Q: What does ML-r²SCAN give for Ho7UMn16 (space group P4/mmm)?
A: The bulk modulus K is 58 GPa.

Q: What does ML-r²SCAN give for the iron nickel telluride FeNi2Te (space group I4/mmm)?
A: The bulk modulus K is 43.7 GPa.

Task: estimate the ML-r2SCAN+rVV10 result for Al6Fe3Si3Sn4Mo (space group C222).
Answer: bulk modulus K 117 GPa

Task: estimate the ML-r²SCAN result for the sodium magnesium uranium sulfide Na3Mg2US6 (space group C2/m).
Answer: bulk modulus K 46.8 GPa

Task: estimate the ML-r2SCAN+rVV10 result for Ru2Br5Cl (space group Amm2).
Answer: bulk modulus K 21.7 GPa

Q: What does ML-r²SCAN give for the Y-Pd-Zn compound YPd2Zn2 (space group P21/m)?
A: The bulk modulus K is 107 GPa.

Task: estimate the ML-r²SCAN result for InNb6Ti6C6N3 (space group P21/m).
Answer: bulk modulus K 228 GPa

Q: What does ML-r²SCAN give for Nb48Si15Sb (space group P1)?
A: The bulk modulus K is 188 GPa.

Task: estimate the ML-r2SCAN+rVV10 result for ReCd2Mg2Na5S10 (space group P-1).
Answer: bulk modulus K 42.6 GPa

Task: estimate the ML-r2SCAN+U result for MgZnNiTi3O9 (space group P3).
Answer: bulk modulus K 186 GPa

Task: estimate the ML-r²SCAN result for the tantalum cobalt boride Ta4CoB (space group P4/mcc).
Answer: bulk modulus K 245 GPa

Task: estimate the ML-r²SCAN result for the Ca-Rh-Pt-Au compound Ca6RhPtAu2 (space group R3).
Answer: bulk modulus K 44.0 GPa

Q: What does ML-r²SCAN give for Rb8C2I3Br3 (space group Pmn21)?
A: The bulk modulus K is 12.4 GPa.

Q: What does ML-r2SCAN+rVV10 give for Nb4SeP2 (space group I-42d)?
A: The bulk modulus K is 187 GPa.

Task: estimate the ML-r²SCAN result for Ba12Zn4TeRh3O4 (space group P-1).
Answer: bulk modulus K 32.2 GPa

Task: estimate the ML-r2SCAN+U result for the gold cobalt oxide AuCo11O16 (space group Fd-3m).
Answer: bulk modulus K 223 GPa

Task: estimate the ML-r2SCAN+rVV10 result for SiTeS (space group R3m).
Answer: bulk modulus K 36.2 GPa

Q: What does ML-r²SCAN give for the protactinium neptunium oxide PaNpO6 (space group I4/mmm)?
A: The bulk modulus K is 118 GPa.

Q: What does ML-r²SCAN give for the Ti-Co-Nb compound Ti4CoNb (space group C2/m)?
A: The bulk modulus K is 132 GPa.

Q: What does ML-r²SCAN give for the copper iridium oxide CuIrO3 (space group P-1)?
A: The bulk modulus K is 162 GPa.

Q: What does ML-r²SCAN give for Ho3Fe2Ni7 (space group R-3m)?
A: The bulk modulus K is 138 GPa.

Q: What does ML-r²SCAN give for the europium praseodymium nitride EuPr4N5 (space group I4/m)?
A: The bulk modulus K is 138 GPa.

Q: What does ML-r²SCAN give for the yttrium arsenide Y2As (space group P63mc)?
A: The bulk modulus K is 64 GPa.

Q: What does ML-r²SCAN give for the manganese nickel zinc nitride Mn4NiZnN2 (space group P-6m2)?
A: The bulk modulus K is 137 GPa.

Q: What does ML-r²SCAN give for the strontium copper oxide SrCu3O3 (space group Amm2)?
A: The bulk modulus K is 98 GPa.

Task: estimate the ML-r²SCAN result for the holmium cobalt silicide HoCoSi (space group P-1).
Answer: bulk modulus K 107 GPa

Q: What does ML-r²SCAN give for the La-Cu-Ag-Sn compound La3Cu6Ag8Sn3 (space group Fm-3m)?
A: The bulk modulus K is 89 GPa.

Q: What does ML-r²SCAN give for Zn2BPN4 (space group I-4)?
A: The bulk modulus K is 240 GPa.

Task: estimate the ML-r2SCAN+rVV10 result for MgZnAsH (space group P4/nmm).
Answer: bulk modulus K 58 GPa

Task: estimate the ML-r2SCAN+rVV10 result for barium metaborate (BaB2O4) (space group Pbcn).
Answer: bulk modulus K 68 GPa

Task: estimate the ML-r²SCAN result for Ba5Pt5Zn2 (space group C2/m).
Answer: bulk modulus K 49.0 GPa

Q: What does ML-r2SCAN+rVV10 give for the barium antimonide Ba4Sb3 (space group I-43d)?
A: The bulk modulus K is 30.6 GPa.